## Tl(SeO3)F [P21/m, No. 11], oxygen-site chlorine, growth conditions giving the lowest defect formation energy
ML-r²SCAN with HSE06 band edges results
remark: further charges may be stable
formation energy with the Fermi level at midgap: 1.38 eV